Compound & Symmetry & Case & Method & Ionization energy [eV] \\
\hline
BiBO$_3$ & P2$_1$/c, #14 & (100) surface & ML-r²SCAN & 5.67 \\